Surrogate-model predictions

Crystal & Space group & System & Theory & Remark & Result \\
\hline
bixbyite Sc2O3 & - & Si occupying one Sc site immediately neighbouring P at a site normally held by Sc & estimated HSE06 & shallow levels aren't counted & energy of the -1/-3 transition above the valence band top 5.03 eV \\
cubic BN & - & nearest-neighbour pair of interstitial B and one Ge atom in place of a host B atom & ML-HSE06 & - & binding energy (positive if they attract) (Ge_B(+1) + B_i(-1) → Ge_B–B_i(0)) 2.55 eV \\
zinc-blende GaAs & - & complex of the F-on-As substitution and N on the As sublattice at nearest-neighbour separation & estimated HSE06 & shallow levels aren't counted & transition level below conduction band (0/-2) 0.04 eV \\
HfZrO4 & Pc & substitutional Ca on the Hf site adjacent to the P-on-O substitution, an ordered alloy & ML-predicted HSE06 & shallow levels aren't counted & (+5/+3) level measured from the valence band maximum 1.67 eV \\